Machine-learning estimates, not calculations

Calculations on the complex formed by a vanadium dopant on a Si site and a S dopant on a Si site in 4H-carborundum [P6₃mc, No. 186] with ML-HSE06 yield an association energy for S_Si¹⁺ + vanadium_Si⁰ → (S_Si–vanadium_Si)¹⁺ (positive if bound) of 1.15 eV.